Calculated results with some random noise added

Compound, Space group, Case, Functional, Remark, Result
diamond-cubic Ge, Fd-3m, "interstitial hydrogen (H(i)) diffusion, q=-1", approximate r2SCAN, -, migration barrier (in all three dimensions) 1.32 eV
ordered ferroelectric HfZrO4, Pc, "interstitial arsenic (As(i)) diffusion, q=+5", approximate r2SCAN, -, migration barrier (along [1 0 0]) 2.6 eV
β-Ga2O3, C2/m, "vacancy-assisted diffusion of substitutional sulfur on oxygen sites, q=0", approximate r2SCAN, -, migration barrier (along [0 1 0]) 3.12 eV
α-quartz GeO2, P3121, "interstitial indium (In(i)) diffusion, q=+1", approximate HSE06, "The lowest form's or the saddle's largest moves, in the smaller cell and then in HSE06, add up to over 0.8 Å, so HSE06's value is less sure", migration barrier (along [0 0 1]) 0.52 eV
Y2O3, Ia-3, "Na migration by the interstitial mechanism, bixbyite, charge +1", approximate r2SCAN, -, migration barrier (in all three dimensions) 0.72 eV
zinc blende GaP, F-43m, "interstitial bromine (Br(i)) diffusion, q=-1", approximate HSE06, "The lowest form's or the saddle's largest moves, in the smaller cell and then in HSE06, add up to over 0.8 Å, so HSE06's value is less sure", migration barrier (in all three dimensions) 0.96 eV
SiGe, F-43m, "Mg migration by the interstitial mechanism, ordered zinc-blende, charge +2", approximate HSE06, -, migration barrier (in all three dimensions) 0.92 eV
wurtzite AlN, P63mc, "vacancy-assisted diffusion of substitutional magnesium on aluminum sites, q=-4", approximate r2SCAN, "The guest and the vacancy have formal charges of one sign, so they may repel, and be kept together only by the definition", migration barrier (within the (0 0 1) plane) 2.74 eV
rock salt MgO, Fm-3m, "interstitial gallium (Ga(i)) diffusion, q=+1", approximate HSE06, -, migration barrier (in all three dimensions) 1.53 eV
zinc blende BN, F-43m, "interstitial tungsten (W(i)) diffusion, q=+2", approximate r2SCAN, -, migration barrier (in all three dimensions) 1.91 eV
β-Si3N4, P63/m, "vacancy-assisted diffusion of substitutional phosphorus on nitrogen sites, q=+1", approximate r2SCAN, At the highest saddle the closed shell isn't the lowest electronic state, migration barrier (along [0 0 1]) 5.14 eV
wurtzite BeO, P63mc, "interstitial phosphorus (P(i)) diffusion, q=-1", approximate r2SCAN, -, migration barrier (in all three dimensions) 1.33 eV